| Crystal | Space group | Case | Method | Remark | Midgap formation energy [eV] |
|---|---|---|---|---|---|
| orthorhombic ordered GeTe0.25Se0.75 | Pmn2_1 | point defect Se_Te, under the most favorable growth conditions for the defect | ML-r²SCAN+rVV10 with HSE06 band edges | further charges may be stable | 0.02 |
| tetragonal ordered Ge0.9Si0.1 | I-4 | point defect V_Ge, under the most favorable growth conditions for the defect | ML-r²SCAN with HSE06 band edges | further charges may be stable | 2.65 |
| CuRhZrS4 | P4122 | Rh vacancy, in the growth that favours it most | ML-r²SCAN with HSE06 band edges | further charges may be stable | 2.28 |
| tetragonal GaNi2Ti2Sb | I-42d | point defect H_i, under the most favorable growth conditions for the defect | ML-r²SCAN with HSE06 band edges | further charges may be stable | 0.84 |
| SiSn7Ge9 | P-31m | V on Ge's site, in the growth that favours it most | ML-r²SCAN with HSE06 band edges | further charges may be stable | 2.18 |
| trigonal ScAgS2 | P-3m1 | point defect Ag_Sc, under the most favorable growth conditions for the defect | ML-r²SCAN with HSE06 band edges | further charges may be stable | 0.36 |
| hexagonal RhBe2SF13 | P6_3cm | point defect V_F, under the most favorable growth conditions for the defect | ML-r²SCAN+rVV10 with HSE06 band edges | further charges may be stable | 1.06 |
| α-Mg3Sb2 | - | point defect Au_Mg, under the most favorable growth conditions for the defect | ML-r²SCAN+rVV10 with HSE06 band edges | further charges may be stable | 0.77 |